At the ML-DFT (r2SCAN) level, LaHSe [P6_3/mmc, No. 194] (remark: without LO-TO splitting) shows a highest phonon wavenumber at q = 0 (without LO–TO splitting) of 1054 cm-1. At the ML-DFT (r2SCAN) level, YFeF5 [C2/c] (remark: without LO-TO splitting) shows a highest phonon wavenumber at q = 0 (without LO–TO splitting) of 544 cm-1. At the ML-DFT (r2SCAN) level, GaTlNSb [R3m, No. 160] (remark: without LO-TO splitting) shows a highest phonon wavenumber at q = 0 (without LO–TO splitting) of 538 cm-1. At the ML-DFT (r2SCAN) level, K3(PH3)4F3 [I-43d, No. 220] (remark: without LO-TO splitting) shows a highest phonon wavenumber at q = 0 (without LO–TO splitting) of 2643 cm-1.